Rough figures, taken from calculations and perturbed at random

When an Al–N defect pair (Al_Zr–N_O) in baddeleyite (ZrO₂) is calculated with approximate hybrid DFT (HSE06), the Eb for (Al_Zr–N_O)⁺³ from Al_Zr⁻¹ + N_O⁺⁴ (isolated defects minus complex) is 3.08 eV.
We ran approximate hybrid DFT (HSE06) on a Mg–Y defect pair (Mg_Ti–Y_Ti) in anatase TiO₂ (remark: the host may rearrange around Mg_Ti–Y_Ti(0)) and found that its Eb for (Mg_Ti–Y_Ti)⁰ from Mg_Ti⁰ + Y_Ti⁰ (isolated defects minus complex) is 1.48 eV.
When an Al–Al defect pair (Al_Si–Al_Si) in β-Si₃N₄ is calculated with approximate hybrid DFT (HSE06), the Eb for (Al_Si–Al_Si)⁻¹ from Al_Si⁻¹ + Al_Si⁰ (isolated defects minus complex) is 0.14 eV.
When a Ca–Ca defect pair (Ca_Al–Ca_Al) in wurtzite AlN is calculated with approximate hybrid DFT (HSE06), the Eb for (Ca_Al–Ca_Al)⁺¹ from Ca_Al⁰ + Ca_Al⁺¹ (isolated defects minus complex) is 0.42 eV.
When a C–Li defect pair (C_Si–Liᵢ) in diamond cubic Si in Fd3̄m is calculated with approximate hybrid DFT (HSE06), the Eb for neutral defects (isolated defects minus complex) is -0.25 eV.
When a Sb–vacancy defect pair (Sb_Ge–V_Ge) in rutile GeO₂ is calculated with approximate hybrid DFT (HSE06) (remark: the host may rearrange around Sb_Ge–v_Ge(+3); a lower state of Sb_Ge–v_Ge(+3) may be missing; v_Ge(0) can rearrange into a lower defect; the host may rearrange around v_Ge(0); v_Ge can rearrange into a lower defect), the Eb for (Sb_Ge–V_Ge)⁺³ from Sb_Ge⁺¹ + V_Ge⁰ + 2 h⁺ (isolated defects minus complex) is 1.04 eV.
When a B–vacancy defect pair (B_Si–V_Si) in zinc-blende SiGe (an ordered alloy) is calculated with approximate hybrid DFT (HSE06) (remark: B_Si–v_Si can rearrange into a lower defect; B_Si(-1) can rearrange into a lower defect), the Eb for (B_Si–V_Si)⁰ from B_Si⁻¹ + V_Si⁺¹ (isolated defects minus complex) is 0.82 eV.
When a H–H defect pair (Hᵢ–Hᵢ) in sinoite (Si₂N₂O) is calculated with approximate hybrid DFT (HSE06) (remark: the host may rearrange around H_i–H_i(-2)), the Eb for (Hᵢ–Hᵢ)⁻² from Hᵢ⁻¹ + Hᵢ⁻¹ (isolated defects minus complex) is -0.16 eV.
When a Mg–H defect pair (Mg_Sc–Hᵢ) in cubic Sc₂O₃ is calculated with approximate hybrid DFT (HSE06), the Eb for (Mg_Sc–Hᵢ)⁰ from Mg_Sc⁻¹ + Hᵢ⁺¹ (isolated defects minus complex) is 1.08 eV.
When a C–vacancy defect pair (C_Al–V_O) in sapphire (Al₂O₃) is calculated with approximate hybrid DFT (HSE06) (remark: C_Al–v_O(-2) can rearrange into a lower defect; C_Al–v_O can rearrange into a lower defect; the host may rearrange around C_Al(-2)), the Eb for (C_Al–V_O)⁻² from C_Al⁻² + V_O⁰ (isolated defects minus complex) is 2.09 eV.
We ran approximate hybrid DFT (HSE06) on an Al–vacancy defect pair (Al_Zn–V_Se) in zinc-blende ZnSe and found that its Eb for (Al_Zn–V_Se)⁺³ from Al_Zn⁺¹ + V_Se⁺² (isolated defects minus complex) is -1.33 eV.
We ran approximate hybrid DFT (HSE06) on a F–vacancy defect pair (F_O–V_O) in zircon (ZrSiO₄) (remark: the host may rearrange around F_O(-1)) and found that its Eb for (F_O–V_O)⁻² from F_O⁻¹ + V_O⁻¹ (isolated defects minus complex) is 0.54 eV.